Estimated by a model fitted to DFT

A pair made of a substitutional silicon impurity at the zirconium site and a substitutional beryllium impurity at the zirconium site (SiZr–BeZr) in baddeleyite (ZrO2) was studied in estimated HSE06, where its binding energy for (Be_Zr-Si_Zr)⁰ formed from Be_Zr⁰ + Si_Zr⁰ (positive = bound) equals 1.12 eV.
Within ML-HSE06, a pair made of a chromium interstitial and a substitutional antimony impurity at the aluminum site (Cr_i–Sb_Al) in w-AlN is found to have a binding energy for neutral pair from neutral constituents (positive = bound) of 1.11 eV.
Within ML-estimated HSE06, a pair made of a substitutional boron impurity at the gallium site and a substitutional aluminum impurity at the gallium site (BGa–AlGa) in zinc-blende GaAs is found to have a binding energy for neutral pair from neutral constituents (positive = bound) of -0.02 eV.
Within ML-predicted HSE06, a pair made of a substitutional tungsten impurity at the hafnium site and a substitutional tellurium impurity at the oxygen site (WHf–TeO) in o-HfO2 [Pca21, No. 29] is found to have a binding energy for (Te_O-W_Hf)⁻⁴ formed from Te_O⁰ + W_Hf⁻⁴ (positive = bound) of 1.55 eV.
Within estimated HSE06, a pair made of a substitutional molybdenum impurity at the gallium site and a substitutional aluminum impurity at the gallium site (MoGa–AlGa) in β-Ga2O3 [C2/m, No. 12] is found to have a binding energy for neutral pair from neutral constituents (positive = bound) of -0.01 eV.
A pair made of a hydrogen interstitial and a fluorine interstitial (H_i–F_i) in cubic BAs [F-43m, No. 216] was studied in estimated HSE06, where its binding energy for (F_i-H_i)⁰ formed from F_i⁻¹ + H_i⁺¹ (positive = bound) equals 1.5 eV.
A pair made of a sulfur-site vacancy and a substitutional scandium impurity at the molybdenum site (VS–ScMo) in 2H-MoS2 [P63/mmc, No. 194] was studied in surrogate HSE06, where its binding energy for (Sc_Mo-V_S)⁻¹ formed from Sc_Mo⁻¹ + V_S⁰ (positive = bound) equals 0.41 eV.
A pair made of a substitutional phosphorus impurity at the zirconium site and a substitutional indium impurity at the hafnium site (PZr–InHf) in Hf1 O4 Zr1 [Pc, No. 7] (compositionally ordered alloy) was studied in surrogate HSE06, where its binding energy for (In_Hf-P_Zr)⁰ formed from In_Hf⁻¹ + P_Zr⁺¹ (positive = bound) equals 0.45 eV.
Within ML-estimated HSE06, a pair made of a substitutional hafnium impurity at the magnesium site and a substitutional gallium impurity at the magnesium site (HfMg–GaMg) in Mg1 O1 [Fm-3m, No. 225] is found to have a binding energy for (Ga_Mg-Hf_Mg)⁰ formed from Ga_Mg⁻¹ + Hf_Mg⁺¹ (positive = bound) of 0.99 eV.
A pair made of an oxygen interstitial and a substitutional beryllium impurity at the gallium site (O_i–Be_Ga) in wurtzite GaN was studied in ML-HSE06, where its binding energy for Fermi level in the middle of the gap (positive = bound) equals 0.73 eV.
Within ML-HSE06, a pair made of antisite phosphorus on the indium sublattice and a substitutional boron impurity at the indium site (PIn–BIn) in zinc-blende InP [F-43m, No. 216] is found to have a binding energy for (B_In-P_In)⁺² formed from B_In⁰ + P_In⁺² (positive = bound) of 0.02 eV.
Within ML-predicted HSE06, a pair made of a substitutional scandium impurity at the aluminum site and a substitutional magnesium impurity at the aluminum site (ScAl–MgAl) in corundum (Al2O3) is found to have a binding energy for (Mg_Al-Sc_Al)⁰ formed from Mg_Al⁰ + Sc_Al⁰ (positive = bound) of 0.24 eV.
Within ML-predicted HSE06, a pair made of a chromium interstitial and a substitutional hafnium impurity at the tungsten site (Cr_i–Hf_W) in 2H-WS2 is found to have a binding energy for (Hf_W-Cr_i)⁰ formed from Hf_W⁻² + Cr_i⁺² (positive = bound) of 2.2 eV.
Within ML-HSE06, W on Ga's site next to interstitial P in zinc-blende GaP [F-43m] is found to have a binding energy for (W_Ga-P_i)⁻¹ formed from W_Ga⁰ + P_i⁻¹ (positive = bound) of 1.28 eV.
Within estimated HSE06, a pair made of a substitutional magnesium impurity at the silicon site and a substitutional arsenic impurity at the silicon site (MgSi–AsSi) in sinoite (Si2N2O) is found to have a binding energy for (As_Si-Mg_Si)⁻³ formed from As_Si⁻¹ + Mg_Si⁻² (positive = bound) of -0.93 eV.
Within estimated HSE06, Mg on Si's site next to interstitial C in beta-Si3N4 [P63/m] is found to have a binding energy for (Mg_Si-C_i)⁺¹ formed from Mg_Si⁻¹ + C_i⁺² (positive = bound) of 2.6 eV.
Within ML-estimated HSE06, a pair made of an oxygen interstitial and a substitutional lanthanum impurity at the zinc site (O_i–La_Zn) in sphalerite ZnTe is found to have a binding energy for (La_Zn-O_i)⁺¹ formed from La_Zn⁺¹ + O_i⁰ (positive = bound) of 0.3 eV.
I on Se's site next to N on Se's site in zinc-blende ZnSe [F-43m] was studied in ML-HSE06, where its binding energy for Fermi level in the middle of the gap (positive = bound) equals 0.49 eV.
Within ML-estimated HSE06, a pair made of a substitutional silicon impurity at the zinc site and a substitutional arsenic impurity at the zinc site (SiZn–AsZn) in wurtzite ZnO [P63mc, No. 186] is found to have a binding energy for neutral pair from neutral constituents (positive = bound) of -0.82 eV.
A pair made of a hydrogen interstitial and a substitutional phosphorus impurity at the yttrium site (H_i–P_Y) in bixbyite Y2O3 was studied in ML-estimated HSE06, where its binding energy for (P_Y-H_i)⁻³ formed from P_Y⁻² + H_i⁻¹ (positive = bound) equals 0.69 eV.
Within ML-predicted HSE06, a pair made of an aluminum-site vacancy and a substitutional silver impurity at the aluminum site (VAl–AgAl) in rhombohedral perovskite LaAlO3 is found to have a binding energy for (Ag_Al-V_Al)⁺² formed from Ag_Al⁰ + V_Al⁺² (positive = bound) of 0.8 eV.
Within ML-predicted HSE06, a pair made of a substitutional beryllium impurity at the hafnium site and a substitutional barium impurity at the hafnium site (BeHf–BaHf) in zircon-type HfSiO4 is found to have a binding energy for (Ba_Hf-Be_Hf)⁻¹ formed from Ba_Hf⁰ + Be_Hf⁻¹ (positive = bound) of 2.1 eV.
A pair made of a substitutional sulfur impurity at the nitrogen site and antisite nitrogen on the boron sublattice (SN–NB) in h-BN was studied in ML-HSE06, where its binding energy for Fermi level at the valence band maximum (positive = bound) equals -0.68 eV.
A pair made of a vanadium interstitial and silicon on a lattice site in C [Fd-3m, No. 227] was studied in ML-predicted HSE06, where its binding energy for (Si_C-vanadium_i)⁻¹ formed from Si_C⁰ + vanadium_i⁻¹ (positive = bound) equals 1.14 eV.
A pair made of a substitutional bromine impurity at the carbon site and a substitutional aluminum impurity at the silicon site (BrC–AlSi) in 4H-SiC was studied in ML-estimated HSE06, where its binding energy for (Al_Si-Br_C)⁺¹ formed from Al_Si⁻¹ + Br_C⁺² (positive = bound) equals 1.53 eV.
Within surrogate HSE06, a pair made of an iron interstitial and a beryllium interstitial (Fe_i–Be_i) in Si-I is found to have a binding energy for Fermi level at the valence band maximum (positive = bound) of -0.32 eV.
C on O's site next to a vacancy of Sn in rutile SnO2 [P42/mnm] was studied in ML-estimated HSE06, where its binding energy for (C_O-V_Sn)⁺⁵ formed from C_O⁺⁵ + V_Sn⁰ (positive = bound) equals 6.45 eV.
A pair made of a copper interstitial and a substitutional arsenic impurity at the beryllium site (Cu_i–As_Be) in bromellite (BeO) was studied in surrogate HSE06, where its binding energy for Fermi level in the middle of the gap (positive = bound) equals -0.37 eV.
Within surrogate HSE06, a pair made of a substitutional yttrium impurity at the zinc site and a substitutional nitrogen impurity at the oxygen site (YZn–NO) in Ga1 In1 O4 Zn1 [P2/m, No. 10] (compositionally ordered alloy) is found to have a binding energy for (N_O-Y_Zn)⁺¹ formed from N_O⁰ + Y_Zn⁺¹ (positive = bound) of -0.16 eV.
Within ML-estimated HSE06, a pair made of a substitutional molybdenum impurity at the tungsten site and a substitutional molybdenum impurity at the tungsten site (MoW–MoW) in 2H-WSe2 [P63/mmc, No. 194] is found to have a binding energy for neutral pair from neutral constituents (positive = bound) of -0.16 eV.
S on O's site next to interstitial K in α-SnO [P4/nmm] was studied in surrogate HSE06, where its binding energy for neutral pair from neutral constituents (positive = bound) equals 0.09 eV.
Within surrogate HSE06, a pair made of a nitrogen interstitial and a fluorine interstitial (N_i–F_i) in A-type La2O3 is found to have a binding energy for (F_i-N_i)⁻² formed from F_i⁻¹ + N_i⁻¹ (positive = bound) of 0.16 eV.